interface of Al$_x$Ga$_{1-x}$P (x = 0.8125) with Al$_{0.875}$Ga$_{0.125}$As$_{0.5625}$P$_{0.4375}$ on a (001) GaAs substrate | ML-HSE06 with spin–orbit coupling (remark: this method failed a lab check) | barrier height for holes going from Al$_{0.8125}$Ga$_{0.1875}$P to Al$_{0.875}$Ga$_{0.125}$As$_{0.5625}$P$_{0.4375}$ -0.15 eV
orthorhombic Ag2PdI4 (Cmce) | ML-r2SCAN (remark: without LO-TO splitting) | ω$_{max}$(Γ) 190 cm⁻¹